# Neural-network predictions for possibly hypothetical materials

CaPd4Sn6 [No. 121]; ML-r2SCAN; bulk modulus: 86 GPa
ScTi2W3C6 [No. 160]; ML-r2SCAN; bulk modulus: 311 GPa
CaAlTaO5 [C2/c]; ML-r2SCAN+rVV10; bulk modulus: 128 GPa
K2Pt3Se4 [Fddd]; ML-r2SCAN; bulk modulus: 25 GPa
Ti3MoC4 [No. 194]; ML-r2SCAN; bulk modulus: 294 GPa
SnV2TeO8 [No. 14]; ML-r2SCAN; bulk modulus: 52 GPa
Na2Pt3Ni5 [No. 6]; ML-r2SCAN; bulk modulus: 113 GPa
V2ReTc [No. 225]; ML-r2SCAN; bulk modulus: 290 GPa